| compound | space group | system | functional | four-phonon share of heat-carrying phonon scattering in per cent |
|---|---|---|---|---|
| C14H11ClN4O2S | P-1 | evaluated at temperature T = 300 K | ML-r2SCAN+U | 20 |
| Ag2Al2Te3Se | C2 | at 300 K | ML-r2SCAN+rVV10 | 27 |
| ordered Cd0.5Zn0.5S | P-4m2 | evaluated at temperature T = 300 K | ML-r2SCAN | 23 |
| CaBe5TlInS8 | C2/m | at 300 K | ML-r2SCAN+rVV10 | 18 |